C<sub>14</sub>H<sub>10</sub>Br<sub>2</sub>Cu<sub>2</sub>As<sub>4</sub> (C2/c) by ML-r²SCAN+rVV10 => m<sub>h</sub>* 7 m0
junction between InGaAs (In content 93.75%) and InAlAs (In content 56.25%) grown on InAs(001) by ML-HSE06 + SOC (remark: this method failed a lab check) => conduction-band offset (second layer minus the first layer) 0.6 eV
Ca2MgV2O8·2H2O (P-1) by ML-DFT (r2SCAN) => G 43 GPa
Mg<sub>3</sub>Sn/a-ZrO<sub>2</sub> gate stack by ML-DFT (r2SCAN) (remark: a learned potential made the glass) => unrelaxed work of separation 1.9 J m⁻²
KCu<sub>2</sub>Pt<sub>3</sub> (P6/mmm) by ML-r²SCAN+rVV10 => G 66 GPa
BN (P6<sub>3</sub>/mmc), substitutional Ru impurity at the B site by ML-r²SCAN+rVV10 with HSE06 band edges (remark: further charges may be stable) => (0/+1) defect level above the top of the valence band 2.0 eV
RhPd<sub>2</sub>Sb<sub>6</sub> (P-31m) by ML-DFT (r2SCAN) => estimated energy gap 0.0 eV
PbTiO<sub>4</sub> (P2<sub>1</sub>), neutral vacant O site, at the O-rich extreme by ML-DFT (r2SCAN) => defect formation enthalpy ΔH<sub>f</sub> 1.4 eV